Surrogate-model predictions

[ML-predicted r2SCAN+rVV10] Fddd TiGe2(010) on Pm-3m SrHg(111): work of separation = 1.5 J/m²
[ML-predicted r2SCAN+rVV10] LaRh(001)/LaGaO₃(110) interface (remark: this method failed a lab check: work of separation): work of separation = 2 J/m²
[ML-predicted r2SCAN+rVV10] SiO₂(001) (I4̄2d)/SrS(100) interface: work of separation = 1.2 J/m²
[ML-predicted r2SCAN+rVV10] WC(112̄0)/CoSn(101̄0) interface: work of separation = 3.7 J/m²
[ML-predicted r2SCAN+rVV10] CaWO₄(001)/Y₃TaO₇(010) interface: work of separation = 1.2 J/m²
[ML-predicted r2SCAN+rVV10] HfH₂(101)/Mo(110) interface: work of separation = 3.6 J/m²
[ML-predicted r2SCAN+rVV10] SrMg₂N₂(0001)/KCl(100) interface: work of separation = 0.3 J/m²
[ML-predicted r2SCAN+rVV10] P4/nmm BiOCl(001) on Fm-3m K2Se(111): work of separation = 0.2 J/m²
[ML-predicted r2SCAN+rVV10] TbAs(100)/CoGe₂(110) interface: work of separation = 2 J/m²
[ML-predicted r2SCAN+rVV10] film of Ga(010) on ThO₂(111) (remark: this method failed a lab check: a work of adhesion's change between two substrates): work of separation = 0.8 J/m²
[ML-predicted r2SCAN+rVV10] Fm-3m Ir(110) on Pnma SnSe(100) (remark: this method failed a lab check: work of separation): work of separation = 2.4 J/m²
[ML-predicted r2SCAN+rVV10] LaCuO₂(011̄2)/Cu₂HgSiS₄(010) interface: work of separation = 0.7 J/m²